{"formula": "Sr2MgTe3", "sg": "No. 62", "xc": "ML-r²SCAN", "ε_∞ (r2SCAN)": 5.81}
{"formula": "film of ZrN on InGaAs2(001)", "xc": "ML-r²SCAN", "interfacial energy σ [J m-2]": 1.32}